Estimates for ideal, clean interfaces

1. film of BaF$_{2}$ (111) on BaSrTi$_{2}$O$_{6}$ (110) [perovskite (100)]: ML-r2SCAN+rVV10 work of separation 1.09 J/m^2
2. film of PrCd (111) on LaBi (100): ML-r2SCAN+rVV10 work of separation 1.28 J/m^2
3. film of Ho (10-11) on Sc$_{3}$InN (100): ML-r2SCAN+rVV10 work of separation 2.25 J/m^2
4. film of Cr$_{3}$C$_{2}$ (101) on NaScO$_{2}$ (0001): ML-r2SCAN+rVV10 (remark: this method failed a lab check: work of separation) work of separation 0.61 J/m^2